## Al2DyO4STm (#4)
ML-DFT (r2SCAN) results
electron mass (along c): 1.05 m_e

## H6MgSr2 (#164)
ML-DFT (r2SCAN) results
electron mass (along c): 0.59 m_e

## SrHfTeO6 (P-31c)
ML-DFT (r2SCAN) results
electron mass (along c): 1.64 m_e

## Br5ClRb2Th (#107)
ML-r²SCAN+rVV10 results
electron mass (along c): 15.0 m_e

## Cr2KLuO8 (#14)
ML-DFT (r2SCAN) results
electron mass (along c): 4.7 m_e

## Ge3O6Te (#146)
ML-r²SCAN+U results
electron mass (along c): 2.20 m_e

## O6ScTaZn2 (#146)
ML-r²SCAN+U results
electron mass (along c): 0.91 m_e

## MgCdGe2As4 (I-4)
ML-DFT (r2SCAN) results
electron mass (along c): 0.079 m_e

## CsKMg2P2 (#99)
ML-r²SCAN+rVV10 results
electron mass (along c): 0.44 m_e

## KMnO2Rb2 (#58)
ML-r²SCAN+rVV10 results
electron mass (along c): 0.61 m_e

## AlPRhSe9Y3 (#164)
ML-DFT (r2SCAN) results
electron mass (along c): 1.92 m_e

## Ga2HfMnO6 (#146)
ML-r²SCAN+U results
electron mass (along c): 0.35 m_e

## ScMoO4 (Cmmm)
ML-r²SCAN+U results
electron mass (along c): 1.07 m_e

## Ba2BiScTe5 (#36)
ML-r²SCAN+rVV10 results
electron mass (along c): 0.95 m_e

## Tl2TeCl4 (I4/mmm)
ML-r²SCAN+rVV10 results
electron mass (along c): 2.34 m_e

## In2O5Sn (#5)
ML-DFT (r2SCAN) results
electron mass (along c): 0.214 m_e